Estimated by a model fitted to DFT

Rh(111)/MgAl2O4(001)
functional: ML-r2SCAN+rVV10
remark: this method failed a lab check: a work of adhesion's change between two substrates
work of separation: 1.13 J m-2

Cmcm TlI(001) on I41/a ZrGeO4(112)
functional: ML-r2SCAN+rVV10
work of separation: 0.63 J m-2